# A fitted model's guesses for possibly hypothetical materials

Within ML-r2SCAN, Na₂UTi₂S₆ (C2/m, #12) is found to have a formation energy of -1.64 eV per atom.
Sc4AmSeBr4 (P2/c) was studied in ML-r2SCAN, where its formation energy equals -1.48 eV per atom.
Within ML-r²SCAN+rVV10, SrHPO₃·H₂O (P2₁/c, #14) is found to have a formation energy of -2.03 eV per atom.
Within ML-r2SCAN, LaIn₂Al₅ (Immm, #71) is found to have a formation energy of -0.17 eV per atom.
Th₅NiBi₃ (P6₃/mcm, #193) was studied in ML-r2SCAN, where its formation energy equals -0.58 eV per atom.
Na₂NdGdTe₂Se₂ (P2₁2₁2, #18) was studied in ML-r²SCAN+rVV10, where its formation energy equals -1.74 eV per atom.
BaMg₂Pd₂In₂ (R3̄m, #166) was studied in ML-r2SCAN, where its formation energy equals -0.55 eV per atom.
Within ML-r2SCAN, FrMnCoSe₂ (Immm, #71) is found to have a formation energy of -0.87 eV per atom.
Bi₂MoO₆ (C2/m, #12) was studied in ML-r²SCAN+rVV10, where its formation energy equals -1.73 eV per atom.
Within ML-r²SCAN+U, Al₁₆MgCd₇O₃₂ (I4̄, #82) is found to have a formation energy of -2.83 eV per atom.
Within ML-r2SCAN, Mg₃IrPt₂ (Cmmm, #65) is found to have a formation energy of -0.73 eV per atom.
Cu₂CoScO₅ (Pc, #7) was studied in ML-r²SCAN+U, where its formation energy equals -1.73 eV per atom.
Within ML-r²SCAN+rVV10, Sr2MnAs2 (Ibam) is found to have a formation energy of -1.19 eV per atom.
Within ML-r2SCAN, Sc₆Pt₅Ag (Immm, #71) is found to have a formation energy of -1.14 eV per atom.
Within ML-r2SCAN, Sr₃YSe₄ (Cmmm, #65) is found to have a formation energy of -2.26 eV per atom.
Within ML-r²SCAN+rVV10, KTi₂Se₆ (Pnnm, #58) is found to have a formation energy of -1.13 eV per atom.